ML estimates (not first-principles results):

Within ML-r²SCAN, orthorhombic AgInGa (Pmmm, no. 47) is found to have an ωp of 7.7 eV.

Within ML-r²SCAN, tetragonal BaAc2Bi2 (I4/mmm, no. 139) is found to have an ωp of 2.3 eV.

Within ML-r²SCAN, cubic ThNi2Mg (Fm-3m, no. 225) is found to have a rigidity modulus of 30 GPa.

Within ML-r²SCAN and r²SCAN+rVV10, orthorhombic Bi3AlS6 (Cmc21, no. 36) is found to have a static dielectric constant of 63.

Within ML-r²SCAN, quasi-harmonic to first order, MnNi3 (Pm-3m) is found to have an average linear CTE at room temperature (r2SCAN) of 11 ppm/K.

the In0.0625Ga0.9375P0.9375Sb0.0625/In0.125Al0.75Ga0.125P interface, (001) orientation, at the in-plane lattice constant of AlP was studied in ML-HSE06 with spin–orbit coupling (remark: this method failed a lab check), where its conduction band step from In0.0625Ga0.9375P0.9375Sb0.0625 to In0.125Al0.75Ga0.125P equals -0.4 eV.

monolayer SnSe2 on Ag(110) was studied in ML-r²SCAN+rVV10 with HSE06 band edges (remark: this method failed a lab check), where its n-SBH equals 0.0 eV.

CsReO2Cl4 (P-421m) was studied in ML-r²SCAN+rVV10, where its effective mass of electrons equals 16 m₀.

Within ML-r²SCAN, trigonal Rb3Mg2CaF9 (P-3m1, no. 164) is found to have an effective mass of electrons of 0.5 m₀.

orthorhombic Sr4InTaO8 (111) (Cmmm, no. 65) was studied in ML-r²SCAN, where its ionisation energy equals 4.3 eV.

Within ML-r²SCAN+rVV10 on a learned potential's paths, vacancy-mediated silver self-diffusion in orthorhombic BaScAgTe3 (Cmcm, no. 63) (ion charge: 1, path: the easiest) is found to have a barrier height for migration of 1.2 eV.

Within ML-RPBE, cubic Rb4GeSe4 (100) (P-43n, no. 218) is found to have a H adsorption energy (RPBE) of 1.0 eV.

the Pb(111)/In2O3(110) (bixbyite type) interface was studied in ML-r²SCAN+rVV10 (remark: this method failed a lab check), where its reversible work per unit area to separate the interface into two free surfaces equals 1.0 J/m².

Within ML-HSE, strontium incorporated on the sodium sublattice (Sr_Na) in tetragonal Na2V3O8 (P4bm, no. 100) (remark: further charges may be stable) is found to have an ε(0/-) − Ev of 3.2 eV.

Within ML-r²SCAN with HSE06 band edges, an interstitial hydrogen atom (H_i) in tetragonal CaSO4 (I41/a, no. 88) (under the most favorable growth conditions for the defect) (remark: further charges may be stable) is found to have a formation energy for EF in the middle of the band gap of 2.2 eV.

tetragonal Ba3MgIn2 (111) (P4/mmm, no. 123) was studied in ML-r²SCAN, where its E_vac − EF equals 2.6 eV.

Co44P37B19 glass was studied in ML-r²SCAN (remark: a learned potential made the glass), where its density (d) equals 6.0 g/cm³.

Sb41As38Ge21 glass was studied in ML-r²SCAN+rVV10 (remark: a learned potential made the glass), where its density (d) equals 5.6 g/cm³.

The (11-1) surface of CsAlSi2O6 (C2/c) (from the bulk band edges) was studied in ML-HSE, where its ionisation energy equals 8.1 eV.

orthorhombic Al3F8 (Immm, no. 71) was studied in ML-r²SCAN, where its ε_elec from r2SCAN equals 1.9.

Within ML-HSE06 with spin–orbit coupling, the Hg0.5625Cd0.4375S0.125Se0.875/Cd0.0625Zn0.9375Te interface, (001) orientation, at the in-plane lattice constant of ZnTe (remark: this method failed a lab check) is found to have a conduction band step from Hg0.5625Cd0.4375S0.125Se0.875 to Zn0.9375Cd0.0625Te of 1.7 eV.

tetragonal Nb5Ge2As (I4/mcm, no. 140) was studied in ML-r²SCAN, where its heat of formation equals -0.6 eV/atom.

The (100) surface of Mo3Mn (Fm-3m) was studied in ML-r²SCAN, where its ΔE_H* (r2SCAN) equals -0.8 eV.

Within ML-r²SCAN with HSE06's shift, ZrO2-CaO-La2O3 glass (molar ratio 54.5:38.5:7) (remark: a learned potential made the glass; this method failed a lab check) is found to have an estimated Eg (Tauc) of 5.3 eV.

Within ML-HSE, orthorhombic B6AsP5 (001) (C222, no. 21) (from the bulk band edges) is found to have an ionisation energy of 5.6 eV.

monoclinic Cd2P2O7 (C2/m, no. 12) was studied in ML-r²SCAN, where its optical permittivity ε_opt equals 3.0.

Within ML-r²SCAN+rVV10 with HSE06 band edges, ZrS2 monolayer in contact with Ag(100) (remark: this method failed a lab check) is found to have an n-SBH of 0.3 eV.

Within ML-r²SCAN with HSE06 band edges, europium incorporated on the yttrium sublattice (Eu_Y) in monoclinic KBaYSi2O7 (P21/c, no. 14) (remark: further charges may be stable) is found to have an ε(+/0) − Ev of 1.0 eV.

orthorhombic BaMn2SiS4 (010) (I222, no. 23) was studied in ML-r²SCAN, where its ionisation energy equals 5.0 eV.

Within ML-HSE, niobium incorporated on the titanium sublattice (Nb_Ti) in orthorhombic Sr3Ti2O7 (Fmm2, no. 42) (remark: further charges may be stable) is found to have an ε(+/0) − Ev of 3.6 eV.

Within ML-r²SCAN+U, triclinic Sm8BiCo7O24 (P-1, no. 2) is found to have a rigidity modulus of 86 GPa.

Within ML-HSE06 with spin–orbit coupling, In0.875Al0.125P/GaAs on InP(001) (remark: this method failed a lab check) is found to have a conduction band step from In0.875Al0.125P to GaAs of -0.3 eV.